Approximate values: calculated results with some random noise added.

The short answer is that the approximate DFT (r2SCAN) E(impurity at interface) − E(impurity in bulk Ge) for Zn incorporated on Ge or Si sites at the boundary between the Ge layer and the underlying Si(111) (areal density 1.95 × 10¹⁴ cm⁻²) is 0.10 eV.
Based on approximate hybrid DFT (HSE06), the segregation energy from bulk InP for Si in place of Al or In at the interface of In0.5Al0.5As on InP(001) (1.43×10¹⁴ per cm²) is estimated at about 0.01 eV.
The approximate DFT (r2SCAN) E(impurity at interface) − E(impurity in bulk Ge) for In in place of Ge at the interface of GaAs on Ge(001) (0.78×10¹⁴ per cm²) is -0.65 eV.
With approximate DFT (r2SCAN), the segregation energy from bulk GaN for the Mg-on-Al or Mg-on-Ga substitutional defect at the interface of AlN on (0001) GaN (areal density 2.85 × 10¹⁴ cm⁻²) is -0.05 eV.
Approximate DFT (r2SCAN) | Sb in place of As or P at the interface of In0.5Ga0.5As on InP(001) (0.72×10¹⁴ per cm²) | segregation energy from bulk In0.5Ga0.5As | 0.1 eV
For the E(impurity at interface) − E(impurity in bulk Si) for F (interstitial) at the boundary between the Si0.5Ge0.5 layer and the underlying Si(111) (areal density 1.95 × 10¹⁴ cm⁻²) (remark: the alloy is an ordered stand-in), the approximate DFT (r2SCAN) value is about -0.01 eV.
The approximate DFT (r2SCAN) number for the E(impurity at interface) − E(impurity in bulk Si) of Zn incorporated on Ge or Si sites at the boundary between the Ge layer and the underlying Si(001) (areal density 1.69 × 10¹⁴ cm⁻²) is about -0.9 eV.
The approximate hybrid DFT (HSE06) data give the E(impurity at interface) − E(impurity in bulk Si) for N_Ge or N_Si at the Si0.5Ge0.5/Si(001) interface (areal density 1.69 × 10¹⁴ cm⁻²) (remark: another sort of site lies lower; the alloy is an ordered stand-in) as -0.22 eV.
With the approximate DFT (r2SCAN) functional, the E(impurity at interface) − E(impurity in bulk Si) for Na as an interstitial at the interface of Si0.75Ge0.25 on Si(001) (1.69×10¹⁴ per cm²) (remark: the alloy is an ordered stand-in) works out to -0.19 eV.
For the segregation energy from bulk GaAs for Cu (interstitial) at the boundary between the GaAs layer and the underlying Ge(110) (areal density 1.46 × 10¹⁴ cm⁻²) (remark: another sort of site lies lower), the approximate hybrid DFT (HSE06) value is -0.2 eV.
